Estimates, from a fitted model

For each compound: ML-estimated Poisson's ratio; ML-estimated Debye temperature [K]
Ba₀.₄₂Ni₄Sb₇.₅₁Sn₄.₄₉: 0.27, 268
Ga₆P: 0.24, 288
AlNi₄: 0.31, 450